## Co(0001) on W5Si3(101) (W5Si3 structure)
ML-r2SCAN+rVV10 results
remark: this method failed a lab check
work of separation: 4.34 J/m2